These calculated values have been blurred a little, so none is exact.

When the Si0.5Ge0.5/Si(111) heterostructure with an interfacial Ge or Si atom replaced by Sb (2D concentration of 1.95×10¹⁴ atoms per cm²) (remark: the alloy is an ordered stand-in) is treated with approximate r2SCAN, the segregation energy (from the interior of Si0.5Ge0.5) is -0.1 eV.
Turning to an interstitial oxygen impurity at the film-substrate interface of Si0.5Ge0.5 on Si(001) (2D concentration of 0.84×10¹⁴ atoms per cm²) (remark: the alloy is an ordered stand-in), the approximate r2SCAN shift of the band offsets (Si0.5Ge0.5 less Si) amounts to about 0.00 eV.
With exchange and correlation described by approximate HSE06 + spin-orbit coupling, the hole barrier from the first layer into the second for an AlAsP (12.5% P)/InGaP (50% In) heterostructure grown on GaAs(001) is about -0.12 eV.
The transition level above valence band (+1/0) obtained with approximate HSE06 for the Sr-Si pair (Sr_La–Si_Al) in rhombohedral perovskite lanthanum aluminate is about -0.26 eV.
Evaluating the shift of the electron barrier for the C dopant in a void of the amorphous Ti0.33Si0.67 contact layer on Si (sample 4, site 3, no neighboring atoms) with approximate r2SCAN (VASP, relaxed) gives -0.30 eV.
[approximate HSE06] The metastable transition level below conduction band (-1/-2) for the Y-Al pair (Y_Zr–Al_Hf) in HZO (#7, ordered alloy) is 4.38 eV.
For MoSe2 on In2Se3-down, we find the approximate r2SCAN+rVV10 with HSE06 band edges electron barrier from the lower sheet into the upper to be about 0.2 eV.
With exchange and correlation described by approximate r2SCAN, the migration barrier (in all three dimensions) for interstitial N diffusion in fcc platinum is about 1.77 eV.
The segregation energy per defect for a Σ13(510) grain boundary in Mo with C in hole 1, according to approximate r2SCAN, is -2.1 eV.
For the hole barrier from the first layer into the second of a ZnSTe (81.25% Te)/HgZnSe (43.75% Hg) heterostructure grown on InP(001), approximate HSE06 + spin-orbit coupling yields about 0.3 eV.
